# Neural-network predictions for possibly hypothetical materials

* Sm3Lu9Rh2O21 in Pm: ML-r2SCAN+rVV10 density of states effective mass of holes 6.5 m₀
* C20H16F8I4O4 in P-1: ML-r2SCAN+rVV10 density of states effective mass of holes 7.2 m₀